ML estimates for possibly hypothetical materials (not simulated directly)

Calculations on CdSe0.6875Te0.3125/Hg0.625Mg0.375Se0.5Te0.5 on Zn0.75Mg0.25Te(110) with ML-HSE06 + SOC (remark: this method failed a lab check) yield a VBO (CdSe0.6875Te0.3125 − Hg0.625Mg0.375Se0.5Te0.5) of -0.20 eV.